Surrogate-model predictions:

monoclinic MoCu3O4 in P21/c
functional: ML-r²SCAN+U
elastic constant C13: 84 GPa

Ge2RhCuGa4 in Amm2
functional: ML-r2SCAN
Poisson's ratio ν: 0.326